# Values estimated by a neural network for known or invented materials

compound	symmetry	system	method	result
CaAgScSe$_3$	Cmcm, no. 63	-	ML-DFT (r2SCAN)	direction-averaged phonon thermal conductivity of the isotopically pure crystal at 300 K from the Boltzmann transport equation with r2SCAN 1.06 W/m-K
SSe	P6$_3$mc, no. 186	at a temperature of 300 K	ML-r2SCAN+rVV10	κ$_L$ (isotopically pure) 1.81 W/m-K
Cu$_2$Mn(BO$_3$)$_2$	R$\bar{3}$, no. 148	at a temperature of 300 K	ML-r2SCAN+U	κ$_L$ (isotopically pure) 3.4 W/m-K
Mg$_6$TeWO$_{12}$	Pbca, no. 61	-	ML-DFT (r2SCAN)	direction-averaged phonon thermal conductivity of the isotopically pure crystal at 300 K from the Boltzmann transport equation with r2SCAN 4.7 W/m-K
Rb3TaS4	Pnma	at 300 K	ML-r2SCAN+rVV10	κ$_L$ (isotopically pure) 0.34 W/m-K
Y$_2$TeO$_2$	Immm, no. 71	at a temperature of 300 K	ML-r2SCAN+rVV10	κ$_L$ (isotopically pure) 7.4 W/m-K
CdGeAs2	I-42d	-	ML-r2SCAN+rVV10	direction-averaged phonon thermal conductivity of the isotopically pure crystal at 300 K from the Boltzmann transport equation with r2SCAN 7.0 W/m-K
CsRb$_3$Cd$_2$Ge$_2$	Pm, no. 6	temperature: 300	ML-DFT (r2SCAN)	direction-averaged phonon thermal conductivity of the isotopically pure crystal at 300 K from the Boltzmann transport equation with r2SCAN 0.43 W/m-K
BaGd$_2$ZnO$_5$	I4/mcm, no. 140	temperature: 300	ML-DFT (r2SCAN)	direction-averaged phonon thermal conductivity of the isotopically pure crystal at 300 K from the Boltzmann transport equation with r2SCAN 3.14 W/m-K
Ge3P3HC4N14	P-1	at 300 K	ML-DFT (r2SCAN)	κ$_L$ (isotopically pure) 7.6 W/m-K
UCe$_3$K$_3$S$_8$	No. 166	-	ML-r2SCAN+rVV10	direction-averaged phonon thermal conductivity of the isotopically pure crystal at 300 K from the Boltzmann transport equation with r2SCAN 2.45 W/m-K
Na2GaAlTe4	I-4	temperature: 300	ML-DFT (r2SCAN)	direction-averaged phonon thermal conductivity of the isotopically pure crystal at 300 K from the Boltzmann transport equation with r2SCAN 0.70 W/m-K
CuZn$_2$InSe$_4$	I$\bar{4}$2m, no. 121	-	ML-DFT (r2SCAN)	direction-averaged phonon thermal conductivity of the isotopically pure crystal at 300 K from the Boltzmann transport equation with r2SCAN 8.8 W/m-K
Sn$_3$Ge$_2$Pd$_5$S$_{10}$	Cmcm, no. 63	-	ML-DFT (r2SCAN)	direction-averaged phonon thermal conductivity of the isotopically pure crystal at 300 K from the Boltzmann transport equation with r2SCAN 2.24 W/m-K
Cd$_3$(PO$_4$)$_2$	P2$_1$/c, no. 14	temperature: 300	ML-DFT (r2SCAN)	direction-averaged phonon thermal conductivity of the isotopically pure crystal at 300 K from the Boltzmann transport equation with r2SCAN 1.02 W/m-K
Li$_2$ZnSnS$_4$	Pmn2$_1$, no. 31	temperature: 300	ML-DFT (r2SCAN)	direction-averaged phonon thermal conductivity of the isotopically pure crystal at 300 K from the Boltzmann transport equation with r2SCAN 9.3 W/m-K
Ga$_3$AsP$_2$	Cc, no. 9	at a temperature of 300 K	ML-r2SCAN+rVV10	κ$_L$ (isotopically pure) 46 W/m-K
AgSn$_2$(VO$_4$)$_3$	R$\bar{3}$, no. 148	temperature: 300	ML-DFT (r2SCAN)	direction-averaged phonon thermal conductivity of the isotopically pure crystal at 300 K from the Boltzmann transport equation with r2SCAN 1.16 W/m-K
SrMg$_2$Ga$_2$N$_4$	Cm, no. 8	at a temperature of 300 K	ML-DFT (r2SCAN)	κ$_L$ (isotopically pure) 9.0 W/m-K
KLa2TaO6	C2/m	temperature: 300	ML-DFT (r2SCAN)	direction-averaged phonon thermal conductivity of the isotopically pure crystal at 300 K from the Boltzmann transport equation with r2SCAN 4.2 W/m-K
Mg2Co3AlS8	R-3m	-	ML-DFT (r2SCAN)	direction-averaged phonon thermal conductivity of the isotopically pure crystal at 300 K from the Boltzmann transport equation with r2SCAN 18.2 W/m-K
K3Ca2PuO6	C2/m	at 300 K	ML-DFT (r2SCAN)	κ$_L$ (isotopically pure) 4.7 W/m-K
KCrP6Se6S4	C2	at 300 K	ML-r2SCAN+rVV10	κ$_L$ (isotopically pure) 0.52 W/m-K
GeSi$_{11}$C$_{12}$	P31m, no. 157	at a temperature of 300 K	ML-DFT (r2SCAN)	κ$_L$ (isotopically pure) 276 W/m-K